A machine-learned model estimated all of the following values to approximate the stated functional; they are not calculations or measurements. Some random noise has been added.

The ML-HSE06 functional places the Eb for neutral defects (isolated defects minus complex) for the S–Ru complex (Sᵢ–Ru_{Ge}) in zinc-blende Si₀.₅Ge₀.₅ (an ordered alloy) at 0.8 eV.
For the interfacial work of separation (both surfaces relaxed, impurity retained by the one that binds it more strongly) for iridium (111) deposited over 0.50 ML of O on Fe2P-type palladium silicide (11-21) (remark: not checked against measurements), the ML-r2SCAN value is 1.5 J/m2.
ML-HSE06 predicts the association energy (neutral defects, positive if bound) for vanadium in an interstitial position next to chlorine in an interstitial position in zinc-blende boron nitride to be about 4.6 eV.
For the Cu3Au (111)/rhombohedral trifluoride-type aluminum fluoride (10-10) stack with an amount of F equivalent to 1/3 ML between the layers (remark: not checked against measurements), the relaxed film-substrate work of separation at the ML-r2SCAN level of theory is 0.4 J/m2.
As for a substitutional Ga atom at the niobium-germanium (A15)/silicon (001) interface (remark: an idealized interface), the interface segregation energy (referenced to the dopant inside the semiconductor, negative if the best interface site attracts it) with ML-r2SCAN comes out at -1.1 eV.
The table lists the ML-HSE06 E_bind (positive = bound) for neutral pair from neutral constituents for a selenium–vacancy defect pair (Se_O–V_Sr) in antiferrodistortive SrTiO₃ as 1.6 eV.
Q: What is the ML-HSE06 pair binding energy for one C atom adsorbed on the sheet with one N atom adsorbed on the sheet as its nearest neighbour in monolayer molybdenum disulfide (remark: all defects neutral)? A: about 2.12 eV.
ML-HSE06 interstitial trapping energy (energy before capture minus energy after, neutral charge states throughout) for an extra N atom between lattice sites trapped by the dopant-decorated vacancy Be2V in germanium (Ge): about 4.1 eV.
Based on ML-HSE06, the interstitial-to-cluster binding energy for an interstitial Ta atom added to a complex of one vacancy and two As on adjoining lattice sites in diamond-cubic Ge (remark: all defects neutral) is estimated at 3.1 eV.
The ML-r2SCAN data give the energy of segregation (dopant at the optimal interface site minus dopant in the semiconductor) for the lanthanum monosulfide/germanium (001) interface with the Zn_i defect (remark: an idealized interface) as about -1.5 eV.
This section concerns the Mo_i defect trapped by a cluster of four Al substituted next to a vacancy in diamond-cubic Ge (Fd-3m) (remark: all defects neutral), whose binding energy of the added interstitial in ML-HSE06 is 2.7 eV.
Question: For the B-on-Ge substitution placed at the HfSn-on-germanium (001) interface (remark: an idealized interface), what is the dopant segregation energy (best interface site relative to the semiconductor interior, negative if the interface is preferred) in ML-r2SCAN? Answer: about -1.2 eV.
In this work, the segregation energy per atom (most stable interface position minus a position inside the semiconductor) for Sn substituting for Si where BeAu (relaxed from COD 1510595) meets silicon (111) (remark: an idealized interface) at the ML-r2SCAN level is -0.5 eV.
The dopant segregation energy (best interface site relative to the semiconductor interior, negative if the interface is preferred) obtained with ML-r2SCAN for substitutional N at the interface of sodium (bcc) on silicon (001) (remark: an idealized interface) is -1.79 eV.
When a substitutional Te atom at the interface between ytterbium and silicon (001) (remark: an idealized interface) is treated with ML-r2SCAN, the best-site segregation energy is -3.14 eV.
